Estimates for ideal, clean interfaces

Calculations on the Be (0001)–B-terminated AlB2 (0001) (aluminium diboride structure) interface with ML-predicted r²SCAN+rVV10 (remark: this method has passed no lab check, and failed one on pairs that react) yield a W_sep of 3.04 J m-2.
Calculations on orthorhombic CaTiO3 (100) with a cubic ZnSe (110) overlayer with ML-predicted r²SCAN+rVV10 yield a W_sep of 1.04 J m-2.
Calculations on Cmmm Nb5B6(010) on I-42d CdSiAs2(110) with ML-predicted r²SCAN+rVV10 (remark: this method failed a lab check: work of separation) yield a W_sep of 3.03 J m-2.
With ML-predicted r²SCAN+rVV10, we obtain for Cmcm TiSi2(010) on Pm-3m Ni3Ge(110) a W_sep of 5.1 J m-2.
With ML-predicted r²SCAN+rVV10, we obtain for tetragonal WB (001) with a tetragonal TiAl (001) overlayer a W_sep of 5.72 J m-2.
With ML-predicted r²SCAN+rVV10, we obtain for cubic ErAuSn (110) with a hexagonal ZrNi3 (0001) overlayer (remark: this method failed a lab check: work of separation) a W_sep of 3.08 J m-2.
With ML-predicted r²SCAN+rVV10, we obtain for cubic CdS (110) with an orthorhombic P2O5 (100) overlayer a W_sep of 0.19 J m-2.
With ML-predicted r²SCAN+rVV10, we obtain for tetragonal Sn (110) with a cubic AcH2 (111) overlayer a W_sep of 1.29 J m-2.
With ML-predicted r²SCAN+rVV10, we obtain for the Sr (111)–Y-terminated YB2 (0001) (aluminium diboride structure) interface (remark: this method has passed no lab check, and failed one on pairs that react) a W_sep of 1.1 J m-2.
With ML-predicted r²SCAN+rVV10, we obtain for rhombohedral Bi2Se3 (0001) with an orthorhombic NiSi (001) overlayer (remark: this method failed a lab check: work of separation) a W_sep of 0.65 J m-2.
Calculations on tetragonal InGaP2 (100) [zincblende (110)] with an orthorhombic antiperovskite Sr3SiO (100) overlayer with ML-predicted r²SCAN+rVV10 yield a W_sep of 1.06 J m-2.
Calculations on rhombohedral Pt2Te3 (0001) with a tetragonal BaNb4O6 (001) overlayer with ML-predicted r²SCAN+rVV10 yield a W_sep of 0.72 J m-2.
Calculations on P63/mmc Ti2AlN(0001) on C2/m Pt3Si(10-1) with ML-predicted r²SCAN+rVV10 yield a W_sep of 5.01 J m-2.
Calculations on P-3m1 SrMg2As2(0001) on Fm-3m Na2S(111) with ML-predicted r²SCAN+rVV10 yield a W_sep of 0.98 J m-2.
With ML-predicted r²SCAN+rVV10, we obtain for anti-ThCr2Si2-type La2BiO2 (101) with a rhombohedral PdCoO2 (01-12) overlayer a W_sep of 1.55 J m-2.
With ML-predicted r²SCAN+rVV10, we obtain for P4/nmm SrTiN2(001) on P4/nmm LaCuOS(001) a W_sep of 2.18 J m-2.
With ML-predicted r²SCAN+rVV10, we obtain for P42/mnm RuIn3(001) on Fm-3m PbSe(100) a W_sep of 0.67 J m-2.
Calculations on rock-salt TbTe (100) with a trigonal TiSe2 (0001) overlayer with ML-predicted r²SCAN+rVV10 yield a W_sep of 0.91 J m-2.
Calculations on the Pb (111)–NbN (001) (rock salt structure) interface with ML-predicted r²SCAN+rVV10 (remark: this method has passed no lab check, and failed one on pairs that react) yield a W_sep of 1.04 J m-2.
Calculations on tetragonal Dy2O2Te (103) with a cubic CoAl (100) overlayer with ML-predicted r²SCAN+rVV10 (remark: this method failed a lab check: work of separation) yield a W_sep of 2.26 J m-2.
Calculations on cubic AgCl (100) with a monoclinic ZrS3 (001) overlayer with ML-predicted r²SCAN+rVV10 yield a W_sep of 0.41 J m-2.
With ML-predicted r²SCAN+rVV10, we obtain for fcc Cu (111) with a L12 Ni3Si (110) overlayer a W_sep of 3.64 J m-2.
With ML-predicted r²SCAN+rVV10, we obtain for C2/m CoGe(100) on R-3m MgAl2Se4(0001) (remark: this method failed a lab check: work of separation) a W_sep of 0.3 J m-2.
With ML-predicted r²SCAN+rVV10, we obtain for monoclinic MnPS3 (001) with a MoSi2-type OsAl2 (001) overlayer a W_sep of 0.95 J m-2.